compound; symmetry; case; functional; E_f [eV]
MgSc2Se4; P21/c, No. 14; neutral vacancy on the Mg sublattice, magnesium-rich environment; ML-r2SCAN meta-GGA; 4.2
In2MoRh; Fm-3m, No. 225; neutral vacancy on the Mo sublattice, molybdenum-rich environment; ML-r2SCAN meta-GGA; -0.5
RbTiCdAs2; Cccm, No. 66; neutral vacancy on the Ti sublattice, titanium-rich environment; ML-r2SCAN meta-GGA; 2.3
Ba4CuN3; P2/m; neutral N vacancy, N-rich; ML-r2SCAN meta-GGA; 1.0
ScBi3In7SbS18; Pm, No. 6; neutral vacancy on the S sublattice, sulfur-rich environment; ML-HSE06+D3; 1.7
RaTcO3; I41/a, No. 88; neutral vacancy on the O sublattice, oxygen-rich environment; ML-r2SCAN meta-GGA; 4.4
AlV3N2; P63/mmc, No. 194; neutral vacancy on the N sublattice, nitrogen-rich environment; ML-r2SCAN meta-GGA; 2.5
MnSnAs2; I-42d; neutral As vacancy, As-rich; ML-r2SCAN+rVV10; 2.0
SnV4O12; C2, No. 5; neutral vacancy on the vanadium sublattice, vanadium-rich environment; ML-r2SCAN meta-GGA; 11.1
Mg2Pd6Si; P63mc, No. 186; neutral vacancy on the Mg sublattice, magnesium-rich environment; ML-r2SCAN meta-GGA; 2.8
Sr4Sn3ZrO12; P-1, No. 2; neutral vacancy on the Zr sublattice, zirconium-rich environment; ML-r2SCAN meta-GGA; 16.5
Cu2MgSnS4; I-42m; neutral Mg vacancy, Mg-rich; ML-r2SCAN meta-GGA; 3.8
AgCd2GaSe4; Pmn21; neutral Ga vacancy, Ga-rich; ML-r2SCAN meta-GGA; 4.2
AgScGeSe3; R3m, No. 160; neutral vacancy on the Se sublattice, selenium-rich environment; ML-r2SCAN meta-GGA; 2.1
Mg2MnAlO5; Ima2, No. 46; neutral vacancy on the Mg sublattice, magnesium-rich environment; ML-r2SCAN+U; 6.0
LiNpSbS4; Imma, No. 74; neutral vacancy on the Sb sublattice, antimony-rich environment; ML-r2SCAN+rVV10; 2.3